ML-r²SCAN with HSE06 band edges predicts that Nb vacancy in Ca2NbN3 [P-3m1] (remark: further charges may be stable) has a transition level above valence band (0/-1) of 0.9 eV. ML-r²SCAN+rVV10 gives Fm-3m BaTe(100) on I4/mmm Ca2ZnN2(001), fit 2 (remark: this method failed a lab check) a work of separation of 0.5 J/m². ML-r2SCAN gives K6Pu4Pt4S2O23 [P2_1/m, no. 11] an estimated band gap of 0.7 eV. ML-r²SCAN+rVV10 gives 1L WS2 contacted by Os(0001) a unrelaxed work of separation of 1.3 J/m². an ML model of a learned potential gives glassy Si0.9Sc0.1O1.95 a density of 2.3 g/cm³. ML-r²SCAN+rVV10 with HSE06 band edges predicts that 1L GaSe contacted by Hf(0001) (remark: this method failed a lab check) has an electron barrier of 1.6 eV. ML-r2SCAN gives InAlP2(001) covered by Pt3Si an interface energy of 0.3 J/m². ML-r2SCAN gives the LiPr2Ir2 (101) surface [Immm, no. 71] a surface energy of 1.1 J/m². an ML model of a dielectric-dependent hybrid+SOC predicts that PbSnO3/KTaO3 on KNb0.5Sb0.5O3(001) (remark: this method failed a lab check) has an electron barrier from the first layer into the second of 0.0 eV. ML-r²SCAN+rVV10 predicts that amorphous Ba75Ti25 oxide (remark: a learned potential made the glass) has a formation energy of -3.2 eV/atom. ML-r2SCAN gives the (10-10) surface of Ba2F3Br [P-3m1] a surface energy of 0.4 J/m². ML-RPBE gives the Cr2ZrSe5 (10-1) surface [C2/m, no. 12] an adsorption energy of CH3 by RPBE of 1.1 eV. ML-HSE06 predicts that La on the Sr site (La(Sr)) in Sr5Ga6O14 [P2_1/c, no. 14] (remark: further charges may be stable) has a transition level above valence band (+1/0) of 4.8 eV. ML-r²SCAN+rVV10 predicts that the YOF(0001)/Sr(111) interface (remark: this method failed a lab check) has a work of separation of 0.4 J/m². ML-r2SCAN gives ZnSi6N8 [Imm2, no. 44] a mean electron effective mass of 0.8 electron masses. ML-HSE06+SOC predicts that the interface of InAlAs (18.75% In) with In0.125Al0.875As0.125P0.875 on a (001) GaAs0.4375P0.5625 substrate (remark: this method failed a lab check) has a hole barrier from the first layer into the second of 0.6 eV. an ML model of a dielectric-dependent hybrid+SOC predicts that the interface of SrHf0.5Ti0.5O3 with Ca0.5Pb0.5SnO3 on a (001) PbSnO3 substrate (remark: this method failed a lab check) has an electron barrier from the first layer into the second of -0.6 eV. ML-r²SCAN+rVV10 with HSE06 band edges predicts that 1L WSSe (S side down) contacted by Au(100) (remark: this method failed a lab check) has an electron barrier of 0.7 eV. ML-r²SCAN with HSE06 band edges predicts that Ni on the Sn site (Ni(Sn)) in cadmium tin phosphide [I-42d, no. 122] (in the growth that favours it most) (remark: further charges may be stable) has a formation energy with Fermi level in mid gap of 2.2 eV. ML-r²SCAN on a learned potential's paths predicts that interstitial Sr diffusion in Sr3Co2Si3 [Cmcm, no. 63] (path: the easiest) has a migration barrier of 0.4 eV. ML-r2SCAN gives BaCd2Br6 [P-31m, no. 162] a shear modulus of 8 GPa. ML-HSE06+SOC gives the interface of InP with Al0.6875Ga0.3125As0.125P0.875 on a (001) AlAs0.625P0.375 substrate (remark: this method failed a lab check) an electron barrier from the first layer into the second of 0.1 eV. ML-r²SCAN, from the Fermi surface predicts that BaCo3Mo3Ru9 [C2, no. 5] has a mean plasma frequency of 2.5 eV. ML-r2SCAN gives AlGaN2(000-1) covered by HfC an interface energy of -0.3 J/m². ML-r2SCAN predicts that the Eu2Ir5Si4 (131) surface [Fmmm, no. 69] has a surface energy of 1.7 J/m². ML-r2SCAN gives the (201) surface of CaPdIn [Pnma] a work function of 3.4 eV. ML-r2SCAN predicts that the Lu3HfO2 (11-1) surface [C2/c, no. 15] has a work function of 3.1 eV. ML-r2SCAN predicts that Co3Sn2B9Ir5Ru [R3m, no. 160] has a plasma frequency of 2.8 eV. ML-r²SCAN+U gives Cs2LaPuO6 [Fm-3m, no. 225] a formation energy of -2.7 eV per atom. ML-r2SCAN gives B in hcp Co at 600 K a free energy of segregation to grain boundaries of -1.3 eV. ML-HSE06+SOC predicts that GaAs0.375P0.625/In0.1875Al0.8125As0.4375P0.5625 on GaAs(001) (remark: this method failed a lab check) has an electron barrier from the first layer into the second of -0.2 eV. ML-HSE06 gives Ba2MgV2ZnGa4Se14 [P6_3/mmc, no. 194] an estimated band gap of 1.3 eV.